Estimates for ideal, clean interfaces

P6₃mc zinc oxide (101̄0)/Fm3̄m sodium iodide (100) interface by ML-predicted r2SCAN+rVV10 → work of separation 0.51 J/m²
P6₃/mmc carbon (0001)/I4/mmm diplatinum silicide (101) interface by ML-predicted r2SCAN+rVV10 → work of separation 0.41 J/m²